Output of a DFT surrogate for known or invented materials:

Calculations on MoP on a 4H-SiC(0001) substrate with ML-r2SCAN with HSE06 band edges (remark: this method failed a lab check) yield a barrier height ΦBn of 0.89 eV.

With ML-r2SCAN with HSE06 band edges, we obtain for LaIr5 on an O-terminated diamond(110) substrate (remark: this method failed a lab check) a barrier height ΦBn of 3.53 eV.

With ML-r2SCAN with HSE06 band edges, we obtain for ScCo2 on Ge(111) (remark: this method failed a lab check) a barrier height ΦBn of 0.38 eV.

With ML-r2SCAN with HSE06 band edges, we obtain for Ru2Si on Ge(001) (remark: this method failed a lab check) a barrier height ΦBn of 0.62 eV.